PO2 in P6_3/mmc
functional: ML-DFT (r2SCAN)
ΔH_f: -1.85 eV per atom

Hf5Mg4Zr5N16 (010) in Pna2_1
functional: an ML model of the study of adsorption in HSE06 (starting from r²SCAN's structures)
E_ads(O) from HSE06: 0.88 eV

ZrNiAl5 (212) in P4/mmm
functional: ML-DFT (r2SCAN)
surface energy σ: 1.53 J m⁻²

Na3MgZn2P3 in P-3m1
functional: ML-DFT (r2SCAN)
electron effective mass: 0.32 m_0

glassy Hf0.57Si0.27Nb0.1Al0.06O2.02
functional: ML-DFT (r2SCAN)
remark: a learned potential made the glass
static dielectric constant ε_0: 13.0

calcium metavanadate (110) in Cmce, from the bulk band edges
functional: ML-hybrid DFT (HSE06)
ionization potential (IP): 9.31 eV

Ba0.5Ca0.5TiO3/Na0.5Ag0.5TaO3 on NaSbO3(001)
functional: an ML model of a dielectric-dependent hybrid + SOC
remark: this method failed a lab check
conduction band offset (Na0.5Ag0.5TaO3 relative to Ba0.5Ca0.5TiO3): 0.33 eV

single-layer SnS2 contacted by Mo (110)
functional: ML-r²SCAN+rVV10 with HSE06 band edges
remark: this method failed a lab check
φ_Bn: 0.98 eV